Learned estimates of DFT results for possibly hypothetical materials (not first-principles results)

compound & space group & method & predicted band gap [eV] \\
\hline
ScAl4Sn2IrPt2 & P4/mmm & ML-r2SCAN & 0.0 \\
LiFe$_{3}$O$_{2}$Br$_{6}$ & No. 164 & ML-r2SCAN+U+rVV10 & 1.2 \\